Estimates for ideal, clean interfaces

- MgAu(110) [Pm-3m] on PdHg(101) [P4/mmm]: ML-r2SCAN+rVV10 work of separation (WoS) 1.96 J m⁻²
- Ni2In3(10-10) [P-3m1] on CaTi2O4(001) [Cmcm]: ML-r2SCAN+rVV10 work of separation (WoS) 1.62 J m⁻²
- NiSi2(110) [Fm-3m] on CaTiO3(010) [Pnma]: ML-r2SCAN+rVV10 (remark: this method failed a lab check: work of separation) work of separation (WoS) 0.97 J m⁻²
- TiSi2(111) [Fddd] on CaAg(010) [Cmcm]: ML-r2SCAN+rVV10 work of separation (WoS) 1.78 J m⁻²